Properties predicted by machine learning for materials that may not exist (not first-principles results).

The (010) surface of LaCu4Al in Cmmm was studied in ML-r2SCAN meta-GGA, where its specific surface energy equals 1.30 J/m².
DyMoB₄(1 0 0) in Pbam was studied in ML-r2SCAN meta-GGA, where its specific surface energy equals 2.91 J/m².
La₂MgGeAu₃(3 1 2̄) in C2/m was studied in ML-r2SCAN meta-GGA, where its specific surface energy equals 0.89 J/m².
Within ML-DFT (PBEsol), YbMnCoSi₂(2 0 1) in C2/m is found to have a specific surface energy of 2.00 J/m².
BeTiCo₄(3 3 1) in F4̄3m was studied in ML-r2SCAN meta-GGA, where its specific surface energy equals 2.51 J/m².
Mg₄PdGa(1 1 0) in F4̄3m was studied in ML-r2SCAN meta-GGA, where its specific surface energy equals 0.90 J/m².
Within ML-r2SCAN meta-GGA, K₆PtIn₄S₁₀(9 1 1̄) in C2/m is found to have a specific surface energy of 0.32 J/m².
InTa₂N₂(32̄1̄1) in P3̄ was studied in ML-r2SCAN meta-GGA, where its specific surface energy equals 1.34 J/m².
Hf₄TiC₅(1 2 0) in I4/m was studied in ML-r2SCAN meta-GGA, where its specific surface energy equals 1.94 J/m².
The (20-23) surface of YCuSi in P-6m2 was studied in ML-r2SCAN meta-GGA, where its specific surface energy equals 1.51 J/m².
LiSrP(101̄2) in P6₃/mmc was studied in ML-r2SCAN+rVV10, where its specific surface energy equals 0.92 J/m².
Within ML-r2SCAN+U, a (0 1 0) slab of melanotekite (Pb₂Fe₂Si₂O₉) is found to have a specific surface energy of 0.65 J/m².